Estimates for ideal, clean interfaces

ML-estimated r²SCAN+rVV10 gives a cubic zinc diselenide (100)/cubic lanthanum phosphide (100) junction a work per unit area to separate the interface into two free surfaces of 1.58 J m-2.
ML-estimated r²SCAN+rVV10 predicts that a hexagonal tungsten carbide (10-10)/orthorhombic calcium hydride (001) junction (remark: this method failed a lab check: work of separation) has a work per unit area to separate the interface into two free surfaces of 1.54 J m-2.